These calculated values have been blurred a little, so none is exact.

For a system consisting of a complex of C at the O position and a Cu interstitial defect (C$_\text{O}$–Cu$_\text{i}$) in baddeleyite-type HfO$_{2}$ (remark: the host may rearrange around C_O–Cu_i(+4); a level of C_O–Cu_i may be missing), the approximate HSE06 hybrid DFT metastable transition level below conduction band (+4/+3) is about 3.12 eV.
Q: What is the approximate r2SCAN meta-GGA binding energy (positive if they attract) (Sc_Al(0) + v_N(-2) → Sc_Al–v_N(-2)) for a complex of Sc at the Al position and a vacant N site (Sc$_\text{Al}$–Va$_\text{N}$) in AlN? A: 2.32 eV.
The approximate r2SCAN meta-GGA number for the energy relative to the main interface site (in place of Ge, in the second atomic layer of Ge) of Al_Ge at the GaAs/Ge(001) heterointerface (impurity sheet density 1.55×10¹⁴ cm⁻²) is about 1.0 eV.
If approximate r2SCAN meta-GGA is used for a complex of N at the O position and a H interstitial defect (N$_\text{O}$–H$_\text{i}$) in zircon-type HfSiO$_{4}$, the resulting metastable transition level above valence band (+1/0) is 0.08 eV.
Based on approximate r2SCAN meta-GGA, the lowest energy found relative to the nearest pair (charge 0, 4.28 Å apart) for N on O's site next to Si on In's site in bixbyite In2O3 (Ia-3) is estimated at about 0.4 eV.
We report the approximate HSE06 hybrid DFT metastable transition level above valence band (0/-1) for a complex of La at the Hf position and La at the Hf position (La$_\text{Hf}$–La$_\text{Hf}$) in ordered Hf$_{0.5}$Zr$_{0.5}$O$_{2}$ (Pc, long-range-ordered alloy) (remark: the host may rearrange around La_Hf–La_Hf(0); La_Hf–La_Hf can rearrange into a lower defect) as 1.93 eV.
Density functional theory with approximate r²SCAN+rVV10 with HSE06 band edges puts the conduction offset (film less substrate) for a film of Bi$_{2}$MoO$_{6}$(100) on Si(100) at about -0.4 eV.
In the case of the AlAsSb (25% Sb)/Al$_{0.5}$Ga$_{0.5}$As$_{0.9375}$Sb$_{0.0625}$ heterojunction on a (001) GaAs substrate, the electron barrier from the first layer into the second from approximate HSE06 with spin–orbit coupling is about 0.62 eV.
